Approximate values from a learned model for materials that may not exist (not calculations):

According to ML-r2SCAN, tetragonal Mn1 Sc6 Zn5 (space group P4/mmm) has a magnetisation μ0M of 0.170 T.